Estimated by a model fitted to DFT

estimated r²SCAN+rVV10 run on P42/mnm RuO2(100) on F-43m GaP(110) (remark: this method failed a lab check: work of separation) finished: work of separation = 1.59 J/m²
estimated r²SCAN+rVV10 run on cubic V3Ge (110) deposited on hexagonal TaGe2 (10-10) finished: work of separation = 5.04 J/m²
estimated r²SCAN+rVV10 run on hexagonal WS2 (0001) deposited on cubic Ca3PN (110) finished: work of separation = 0.7 J/m²
estimated r²SCAN+rVV10 run on cubic ZnSe2 (100) deposited on cubic NaF (100) finished: work of separation = 0.26 J/m²
estimated r²SCAN+rVV10 run on cubic Fe3O4 (110) deposited on cubic ZnSe (110) (remark: this method failed a lab check: work of separation) finished: work of separation = 0.9 J/m²
estimated r²SCAN+rVV10 run on trigonal Ti3O (10-11) deposited on tetragonal TiGa3 (001) finished: work of separation = 3.5 J/m²
estimated r²SCAN+rVV10 run on tetragonal NbIr (110) deposited on monoclinic NbTe2 (20-1) finished: work of separation = 1.74 J/m²
estimated r²SCAN+rVV10 run on cubic Co2FeAl (111) deposited on cubic V3Sn (100) finished: work of separation = 4.98 J/m²
estimated r²SCAN+rVV10 run on tetragonal NbP (001) deposited on tetragonal ZnGa2S4 (100) (remark: this method failed a lab check: work of separation) finished: work of separation = 2.02 J/m²
estimated r²SCAN+rVV10 run on cubic HfRu (110) deposited on orthorhombic SrCaSi (001) (remark: this method failed a lab check: work of separation) finished: work of separation = 1.91 J/m²
estimated r²SCAN+rVV10 run on cubic Li (110) deposited on cubic LaPt2 (100) finished: work of separation = 2.08 J/m²
estimated r²SCAN+rVV10 run on I4/mcm TlSe(100) on P63/mmc Mg3BN3(10-10) finished: work of separation = 0.82 J/m²
estimated r²SCAN+rVV10 run on Fm-3m Rh(110) on I41/amd Sn(100) finished: work of separation = 3.72 J/m²
estimated r²SCAN+rVV10 run on hexagonal BeO (10-10) deposited on tetragonal SrMoO4 (101) finished: work of separation = 0.69 J/m²
estimated r²SCAN+rVV10 run on orthorhombic TaNi3 (010) deposited on rhombohedral BaSiF6 (10-10) (remark: this method failed a lab check: work of separation) finished: work of separation = 0.51 J/m²
estimated r²SCAN+rVV10 run on P4/mmm MnIr(101) on P6/mmm YCu5(11-21) finished: work of separation = 3.38 J/m²